Estimates, from a fitted model

Columns: ML-estimated coefficient of thermal expansion [10⁻⁶/K]; ML-estimated Young's modulus [GPa]; ML-estimated bulk modulus [GPa]
Ge3O13Rb5: 31.1 34.2 32
GaNiSm: 13.5 90 90
ordered Hf0.75Ti0.25O2: 7.0 246 180
CeGa6S: 16.3 101 75
FeMnNiPd (Fm-3m, no. 225): 12.9 161 130
Na0.94Ti0.23Ni0.77O2: 13.8 155 120
C5Nb4V: 7.9 480 300
Bi0.6Tl1.4S3: 18.8 32.7 24
Ga0.2Al0.8: 20.4 79 76
KHSeO4: 37.8 29.5 22
CuGe: 16.4 123 100
BiGaO: 15.4 53 48
MgH4: 14.4 53 26
Li1.36Ni0.7821Fe0.0079O (P6/mmm, no. 191): 18.7 113 80
Ag2B: 15.6 99 110
F6MgTi (Fm-3m, no. 225): 0.6 107 52
O6Tb2TiZn: 10.0 201 170
AgLu(WO4)2: 9.2 102 120
Mn2Mo2O7: 8.1 94 90
KScSe2: 17.1 68 44
SnPd13: 12.7 130 180
Co3F10Zr: 12.9 86 68
GaSc4S8 (F-43m): 10.9 91 90
CoO3Ru: 9.2 186 210